About these data: all values are estimated by a machine-learned model of the named method and are neither calculated nor measured. Some random noise has been added.

Within the estimated r2SCAN+rVV10 approximation, the relaxed interfacial work of separation for a layer of Ag(001) on a substrate of fluorite-type CaF<sub>2</sub>(111) with Cl at 9.0 atoms per nm² sandwiched between them (remark: this method failed a lab check: a work of adhesion's change between two substrates) takes the value about 0.49 J m⁻².
For Au(111) in contact with Pd-terminated delafossite-type PdCoO<sub>2</sub>(0001) across an interface containing B impurities at 1.3e15 cm⁻² (remark: not checked against measurements), the interfacial work of separation at the estimated r²SCAN level of theory is about 1.7 J m⁻².
With the estimated r2SCAN+rVV10 functional, the work of separation for the Pt(111)/B-terminated aluminium diboride-type TiB<sub>2</sub>(0001) interface after the addition of an amount of H equivalent to 0.22 ML (remark: this method has passed no lab check, and failed one on pairs that react) works out to 3.08 J m⁻².
System: Sb(0001) on CuAl2-type Ta<sub>2</sub>Si(101) with F at a coverage of 2.33 ML trapped beneath the film (remark: this method has passed no lab check, and failed one on pairs that react); functional: estimated r2SCAN+rVV10; relaxed work of adhesion: about 0.5 J m⁻².
Modelling a film of TiN(001) on HfO<sub>2</sub>(101) (tetragonal zirconia type) with S at a coverage of 1/2 ML at the interface (remark: not checked against measurements) with estimated r²SCAN, one finds that the relaxed adhesion energy (work per area to split the interface, minimized over which surface keeps the impurity) is 0.2 J m⁻².
We consider the La(111)/rock salt-type TiN(001) interface with 5.6 atoms/nm² of Cl (remark: not checked against measurements), for which the estimated r²SCAN work of separation after relaxation is 0.5 J m⁻².
With estimated r²SCAN, the relaxed film-substrate work of separation for the Au(001)/zircon-type HfSiO<sub>4</sub>(100) stack with 7.7e14 atoms/cm² of Cl between the layers (remark: not checked against measurements) is 0.06 J m⁻².
The predicted work of separation (relaxed separated slabs minus the joined interface, per unit area, with the impurity on its preferred side) for a film of NiAl(110) on TaN(110) (rock salt type) with 6.1e14 Mg atoms per square centimetre at the interface (remark: this method has passed no lab check, and failed one on pairs that react), using estimated r2SCAN+rVV10, is 2.22 J m⁻².
Checked the estimated r2SCAN+rVV10 relaxed work of separation (cost per unit area of detaching the film, with the impurity on the more favourable face) for lithiophosphate-type Li<sub>3</sub>PO<sub>4</sub>(110) covered first with F at a coverage of 0.42 ML and then with CuAu(101) (remark: this method failed a lab check: a work of adhesion's change between two substrates) and got 0.7 J m⁻².
Within the estimated r²SCAN approximation, the relaxed work of separation for an interface holding Cl at 1.19 monolayer coverage between Na(110) and Sn-terminated 211 MAX-type Zr<sub>2</sub>SnC(0001) (remark: not checked against measurements) takes the value 1.1 J m⁻².
Property: relaxed work of separation (cost per unit area of detaching the film, with the impurity on the more favourable face); system: Cu(111) deposited over 12.5 atoms/nm² of O on pseudobrookite-type Ta<sub>3</sub>N<sub>5</sub>(011) (remark: not checked against measurements); estimated r²SCAN value: about 1.1 J m⁻².
For the work of separation after relaxation of an overlayer of V(110) on V-terminated cubic perovskite-type SrVO<sub>3</sub>(001) with Ti at 10.3 atoms per nm² at the buried interface (remark: this method has passed no lab check, and failed one on pairs that react), estimated r2SCAN+rVV10 yields 4.0 J m⁻².
Within the estimated r2SCAN+rVV10 approximation, the relaxed film-substrate work of separation for Pt(001) on lithium niobate-type LiTaO<sub>3</sub>(10-10) with N at 5.7 atoms per nm² between them (remark: this method failed a lab check: a work of adhesion's change between two substrates) takes the value about 0.6 J m⁻².
The estimated r²SCAN data give the interfacial work of separation (both surfaces relaxed, impurity retained by the one that binds it more strongly) for Ni(111) in contact with rutile-type SnO<sub>2</sub>(110) across an interface containing a sheet density of 9.3e14 O atoms per cm² (remark: not checked against measurements) as about 0.4 J m⁻².
